According to ML-RPBE, the (4 0 -1) surface of monoclinic Ag1 Ba1 O16 Si9 V1 (space group Cm) has a RPBE ΔE_ads(*H) of -0.6 eV.
According to an ML model of the study of adsorption in HSE06+D4 (starting from r2SCAN's structures), the (2 0 1) surface of orthorhombic Fe5 Mn1 Ti6 (space group Cmmm) has a chlorine adsorption energy E_ads at the HSE06-D4 level of -2.8 eV.
At the ML model of the study of adsorption in HSE06+D4 (starting from r2SCAN's structures) level, the (1 1 1) surface of triclinic As1 P1 Rh4 Th3 Y3 (space group P1) shows a hydrogen adsorption energy E_ads at the HSE06-D4 level of -1.0 eV.
According to ML-RPBE, the (131) surface of MnRh2As (space group Cmcm) has a RPBE ΔE_ads(*Cl) of -1.0 eV.
At the ML-RPBE level, the (3 0 1) surface of tetragonal Li4 Mo5 (space group I4/mmm) shows a RPBE ΔE_ads(*S) of -2.8 eV.
At the ML model of the study of adsorption in HSE06+D4 (starting from r2SCAN's structures) level, the (1 0 1) surface of tetragonal N4 Nb2 Ta1 (space group P4/mmm) shows a sulfur adsorption energy E_ads at the HSE06-D4 level of -1.5 eV.
According to ML-RPBE, the (110) surface of Co2NiCu (space group Fm-3m) has a RPBE ΔE_ads(*N) of -0.2 eV.
At the ML-DFT (r2SCAN) level, the (10-11) surface of trigonal C1 In2 (space group P-3m1) shows a NH3 adsorption energy (r2SCAN) of -0.6 eV.
According to ML-RPBE, the (21-34) surface of rhombohedral Bi1 In1 S4 Tl2 (space group R-3m) has a ΔE_ads(OH) at the RPBE level of 0.9 eV.
According to an ML model of the study of adsorption in HSE06+D4 (starting from r2SCAN's structures), the (0 0 1) surface of monoclinic Ca2 Mn2 Mo2 S1 (space group C2/m) has a hydrogen adsorption energy E_ads at the HSE06-D4 level of -0.7 eV.
According to ML-RPBE, the (1 0 0) surface of tetragonal Cu1 Mn1 S2 Tl1 (space group I-4m2) has a RPBE ΔE_ads(*H) of 0.9 eV.
According to an ML model of the study of adsorption in HSE06 (starting from r2SCAN's structures), the (10-10) surface of W4SiC3 (space group P63/mmc) has a HSE06-calculated hydrogen adsorption energy ΔE_H of -0.9 eV.
At the ML-RPBE level, the (1 0 1) surface of orthorhombic La3 Ni1 O1 (space group Imma) shows a RPBE ΔE_ads(*H) of -0.7 eV.
According to ML-DFT (r2SCAN), the (10-10) surface of hexagonal Ir3 Rh3 W2 (space group P-6m2) has an energy of hydrogen adsorption with the regularized-restored SCAN (r²SCAN) functional of -0.9 eV.
According to ML-RPBE, the (10-14) surface of rhombohedral Al1 Sr1 (space group R-3m) has a RPBE ΔE_ads(*H) of -0.5 eV.
According to ML-RPBE, the (40-1) surface of Ti5HfC5 (space group C2/m) has a RPBE ΔE_ads(*O) of -2.4 eV.
According to an ML model of the study of adsorption in HSE06+D4 (starting from r2SCAN's structures), the (011) surface of YIn4Ag2Sn (space group Imm2) has a HSE06-D4 adsorption energy of H2O of -0.8 eV.
According to ML-RPBE, the (0001) surface of Zr2CRu (space group R-3m) has a RPBE ΔE_ads(*H) of -1.0 eV.
At the ML model of the study of adsorption in HSE06+D4 (starting from r2SCAN+rVV10's structures) level, the (0 0 1) surface of orthorhombic Pd2 Ta1 (space group Immm) shows an oxygen adsorption energy E_ads at the HSE06-D4 level of -1.5 eV.
According to ML-RPBE, the (0 1 0) surface of orthorhombic Au5 Nb1 Rh6 (space group Cmmm) has a ΔE_ads(COOH) at the RPBE level of 0.0 eV.
According to ML-RPBE, the (0 0 1) surface of monoclinic Mo4 Zn13 (space group C2/m) has a RPBE ΔE_ads(*N) of 0.2 eV.
According to an ML model of the study of adsorption in HSE06+D4 (starting from r2SCAN's structures), the (1 1 1) surface of orthorhombic N2 Nb3 (space group Pbcn) has a sulfur adsorption energy E_ads at the HSE06-D4 level of -3.5 eV.
At the ML-RPBE level, the (1 1 3) surface of orthorhombic Au12 Ge1 Sn2 Zn9 (space group Pmmm) shows a ΔE_ads(CO) at the RPBE level of -0.2 eV.
At the ML model of the study of adsorption in HSE06+D4 (starting from r2SCAN's structures) level, the (10-12) surface of hexagonal Fe1 Ga1 O9 Zn6 (space group P6_3/mmc) shows a HSE06-D4 adsorption energy of NH3 of -1.6 eV.
At the ML model of the study of adsorption in HSE06+D4 (starting from r2SCAN+rVV10's structures) level, the (100) surface of RbSc3S5 (space group P21/m) shows a HSE06-D4 adsorption energy of CO of -0.6 eV.
According to an ML model of the study of adsorption in HSE06+D4 (starting from r2SCAN's structures), the (0 1 1) surface of orthorhombic Au2 Co7 Ga1 N2 (space group Amm2) has a HSE06-D4 adsorption energy of CH3 of 0.2 eV.
At the ML-RPBE level, the (-112) surface of Ti8GeSi7 (space group P-1) shows a RPBE ΔE_ads(*N) of -0.9 eV.
According to ML-RPBE, the (011) surface of Y2MnBBi (space group P2/c) has a RPBE ΔE_ads(*H) of -0.7 eV.
At the ML-DFT (r2SCAN) level, the (01-18) surface of CoAgP5Se3 (space group R-3m) shows a CO adsorption energy (r2SCAN) of -0.8 eV.
According to ML-RPBE, the (1 1 0) surface of tetragonal Al1 Hf1 Ru2 (space group P4/mmm) has a RPBE ΔE_ads(*H) of -0.8 eV.
According to ML-DFT (r2SCAN), the (10-12) surface of hexagonal Ga2 Pt3 (space group P6_3/mmc) has an energy of hydrogen adsorption with the regularized-restored SCAN (r²SCAN) functional of -0.6 eV.
According to an ML model of the study of adsorption in HSE06+D4 (starting from r2SCAN's structures), the (10-11) surface of rhombohedral C1 S3 Se4 Y8 (space group R-3m) has a HSE06-D4 adsorption energy of NH3 of -1.4 eV.